At the ML-r²SCAN level, Ba2Mg4Ge3Bi (space group P-4m2) shows a L* of 73.1.

At the ML-r²SCAN level, Ca7 Ga4 La3 (space group #11) shows a L* of 79.8.

According to ML-r²SCAN, Hf2Nb2GeC3 (space group P63/mmc) has a L* of 78.5.

At the ML-r²SCAN level, Ag3 Zr1 (space group #59) shows a L* of 77.4.

At the ML-r²SCAN level, Hf1 Si4 Ti1 (space group #191) shows a L* of 77.4.

At the ML-r²SCAN level, Al21 Au32 Pd16 Pt3 Zn8 (space group #115) shows a L* of 80.7.

According to ML-r²SCAN, CaAuGe3 (space group I4mm) has a L* of 80.3.

According to ML-r2SCAN+rVV10, In1 Se2 Ti2 (space group #166) has a L* of 73.8.

At the ML-r²SCAN level, Al6 Ga1 Ru1 Sc8 (space group #44) shows a L* of 79.3.

According to ML-r²SCAN, Al3 Ni6 Zn1 Zr6 (space group #187) has a L* of 79.8.

According to ML-r²SCAN, Cd1 Ho2 Si2 (space group #38) has a L* of 75.0.

At the ML-r²SCAN level, Co6 La1 Y2 (space group #191) shows a L* of 79.6.

According to ML-r²SCAN, Cr1 Cu3 Mg2 (space group #194) has a L* of 84.8.

According to ML-r²SCAN, In4 Ni1 Pt1 (space group #10) has a L* of 79.0.

At the ML-r²SCAN level, As1 Fe1 Ir1 (space group #129) shows a L* of 77.7.

According to ML-r²SCAN, Fe1 Hf1 Zn1 (space group #63) has a L* of 78.4.